At the ML-r²SCAN+rVV10 on a learned potential's paths level, Se migration by the vacancy mechanism in BiSbSe3 (P2/m) (charge: -2, path: the easiest) shows a barrier height for migration of 0.97 eV.
According to ML-r²SCAN on a learned potential's paths, In vacancy hopping in InP (P4<sub>2</sub>/mnm, no. 136) (ion charge: 3, path: the easiest) has a barrier height for migration of 1.22 eV.
At the ML-r²SCAN+rVV10 on a learned potential's paths level, Na<sub>i</sub> migration in CsNa<sub>2</sub>VSe<sub>4</sub> (P-1, no. 2) (ion charge: 2, path: the easiest) shows a barrier height for migration of 0.23 eV.
At the ML-r²SCAN on a learned potential's paths level, Mg vacancy hopping in Mg<sub>3</sub>Nb<sub>6</sub>O<sub>11</sub> (P-3m1, no. 164) (ion charge: 2, path: the easiest) shows a barrier height for migration of 1.22 eV.
According to ML-HSE06 on a learned potential's paths, Co migration by the vacancy mechanism in BiCo3O8 (P21) (charge: 2, path: the easiest) has a barrier height for migration of 2.10 eV.
According to ML-r²SCAN on a learned potential's paths, Pt vacancy hopping in BaPd<sub>2</sub>Pt<sub>4</sub> (Immm, no. 71) (path: the easiest) has a barrier height for migration of 1.72 eV.
At the ML-r²SCAN on a learned potential's paths level, Ga migration by the interstitial mechanism in ScGaO (P-3) (path: the easiest) shows a barrier height for migration of 0.52 eV.
According to ML-r²SCAN+rVV10 on a learned potential's paths, Cu vacancy hopping in Al<sub>2</sub>Cu<sub>2</sub>Te<sub>7</sub>As<sub>2</sub> (Cmcm, no. 63) (ion charge: 1, path: the easiest) has a barrier height for migration of 0.92 eV.